Surrogate-model predictions

formula; functional; remark; interfacial work of separation [J/m2]
BiCuS2(001) (Pnma) covered by molybdenum phosphide (10-10) (P-6m2); ML-predicted r2SCAN+rVV10; this method failed a lab check: work of separation; 0.8